| Formula | Space group | Theory | Cell volume per atom [Å^3/atom] |
|---|---|---|---|
| Na2Cu2TeO | P63/mmc | ML-r2SCAN+D4 | 18 |
| K3Au5Ca | Imma | ML-r²SCAN | 27 |